These calculated values have been blurred a little, so none is exact

The As-As pair (AsN–AsN) in wurtzite gallium mononitride (space group P6₃mc) was studied in approximate HSE06, where its association energy (positive = bound) for neutral defects equals 0 eV.

The N-Sn pair (NO–SnGa) in monoclinic gallium sesquioxide was studied in approximate HSE06, where its (+/0) defect level above the top of the valence band equals 1.41 eV.

Within approximate HSE06, the Mg-H pair (Mg(Si)–Hᵢ) in beta-trisilicon tetranitride (space group P6₃/m) is found to have an association energy (positive = bound) for Mg(Si)²⁻ + Hᵢ⁻ → (Mg(Si)–Hᵢ)³⁻ of -0.59 eV.

Sn migration by the interstitial mechanism in Al2O3 (space group C2/m) (θ-phase, charge 0) was studied in approximate HSE06, where its migration barrier height along [0 1 0] equals 0.59 eV.